Estimates, from a fitted model

compound | ML-estimated band-gap energy [electron volts]
Na4Sr4Ga2Sn2O13 4.00
Nd(TlS2)2 1.74
Cs0.75Rb0.25TaB2O6 4.41
Mg0.8Li0.2Ta2O6 4.38
Cu4NiWO8 1.95
As0.94P0.06 0.69
SnP2 0.88
LaLu2CuAsO4 1.45
trigonal SnOSe (space group P-3m1) 1.53
CsEuGeS4 1.83
Pt0.99Mn0.01F2 2.45
ZnSe0.77Te0.23 2.31
CaMg2GaN3 2.89
LiScTe2 1.16
GeBi3YTe7 0.30
WSBr0.68I3.32 1.20
Si0.08Te0.1Pb0.92Se0.9 0.31
CdTe0.4S0.6 1.65
Mg0.82Al0.405Si0.5425In0.2325S3 3.60
In2S2.9Se0.1 2.17
monoclinic Cs0.25Rb0.75SbS2 (space group C2/c) 2.14
Eu2AlPI3Br 1.98
tetragonal KAgTe (space group P4/nmm) 1.46
Cs2Bi2Sb2Se9 1.01
Cs3AlSb2 1.32
cadmium tin nitride (CdSnN2) 0.89
Cd3Hg2O4Se 1.51
YFeS2 1.08
trigonal Ba0.85Be0.15SrAg2As2 (space group P-3m1) 0.69
Ga0.7Sb1.3Te0.3 0.49
Lu0.24Yb0.76VO4 3.70
Mg2InSe4 2.21